These calculated values have been blurred a little, so none is exact

## polar orthorhombic HfO₂ (space group Pca2₁), Mg dopant on a Hf site adjacent to a La dopant on a Hf site
approximate HSE results
binding energy Eb (La_{Hf}¹⁻ + Mg_{Hf}²⁻ ⇌ (La_{Hf}-Mg_{Hf})³⁻, energy cost of separating the pair): -0.3 eV